Source of all values: a machine-learned model estimating the named method's output, not calculations or measurements. Some random noise has been added.

Checked the surrogate HSE binding energy of the complex (neutral defects, positive means attraction) for a complex of a substitutional ruthenium impurity at the germanium site and a substitutional indium impurity at the germanium site in zinc blende Si0.5Ge0.5 (ordered alloy structure) and got 0.6 eV.
Modelling Cr at an interstitial site attached to a vacancy whose nearest neighbours include three Se in elemental silicon-I with surrogate HSE, one finds that the interstitial trapping energy (energy before capture minus energy after, neutral charge states throughout) is 0.93 eV.
In surrogate HSE, the complex binding energy (neutral pair from neutral constituents, positive = bound) associated with Nb on Ge's site next to interstitial vanadium in zinc-blende SiGe (F-43m, an ordered alloy) is 1.7 eV.
For the Be3ZnV complex in diamond-cubic germanium, the overall cluster binding energy (all species neutral, positive when more stable than the fully separated parts) expected from surrogate HSE is 2.6 eV.
[surrogate HSE] The binding energy (positive if they attract) (between neutral defects) for the F_Ge-La_Ge associate in α-germanium is 3.4 eV.
Question: For a N interstitial next to Se at a substitutional site in diamond-cubic Ge (#227), what is the E_bind (positive if bound) for neutral defects in surrogate HSE? Answer: about 1.9 eV.
For interstitial Ag next to interstitial Fe in diamond cubic Si (Fd-3m), we find the surrogate HSE complex binding energy (neutral pair from neutral constituents, positive means attraction) to be 0.5 eV.
The trap binding energy (last interstitial only, all species neutral, positive if trapped) obtained with surrogate HSE for interstitial Zn bound to a vacancy decorated with three Se on adjacent substitutional sites in diamond cubic Si is 2.43 eV.
